About these data: all values are estimated by a machine-learned model of the named method and are neither calculated nor measured. Some random noise has been added.

Method: estimated DFT-HSE06; property: association energy for neutral pair from neutral constituents (energy cost of separating the pair); structure: a substitutional Ru impurity at the Si site paired with a Cu interstitial defect in zinc-blende SiGe (F-43m, cubic, alloy with ordered site occupancy); value: 1.8 eV.
The estimated DFT-r2SCAN value of the impurity-modified work of separation for the interface between Cu(111) and Sr-terminated SrMoO3(001) containing C impurities at 1.3e15 cm⁻² (remark: not checked against measurements) is 1.2 J/m2.
Note that the estimated r2SCAN+rVV10 work of separation (relaxed, with the impurity staying on whichever surface gives the lower energy) for TiN(001) on Ta2C(01-11) with P at a dose of 4.8e14 cm^-2 where the two meet (remark: this method has passed no lab check, and failed one on pairs that react) is about 1.11 J/m2.
For the Ru-Y pair (Ru_{Ge}–Y_{Ge}) in zinc-blende SiGe (#216, ordered alloy phase), the estimated DFT-HSE06 binding energy (positive if they attract) (between neutral defects) is 0.9 eV.
Based on estimated DFT-HSE06, the association energy for neutral pair from neutral constituents (> 0 is attractive) for the V_Se–Sr_W complex in 2H-WSe₂ is estimated at about 1.60 eV.
